# Surrogate-model predictions for known or invented materials (not calculations)

Formula	Symmetry	Case	Theory	Remark	Result
gallium aluminum nitride (Ga<sub>2</sub>AlN<sub>3</sub>)	Imm2	Ga on the Al site, growth conditions most conducive to defect formation	ML-r²SCAN with HSE06 band edges	further charges may be stable	formation energy with Fermi level in mid gap -0.01 eV
a-Ti<sub>0.6</sub>Y<sub>0.4</sub>O<sub>1.1</sub>N<sub>0.47</sub> on a 4H-SiC substrate	-	-	ML-r²SCAN with hybrid band edges	a learned potential made the glass; this method failed a lab check	electron barrier -0.67 eV
Ca2SnSi3O9	P-1	-	ML-DFT-r2SCAN	-	electronic permittivity by r2SCAN 3.14
lithium barium arsenide (Li<sub>2</sub>BaAs<sub>2</sub>)	I4/mmm	-	ML-r²SCAN, quasi-harmonic to first order	-	mean linear thermal expansion at 300 K by r2SCAN 21.7 10⁻⁶/K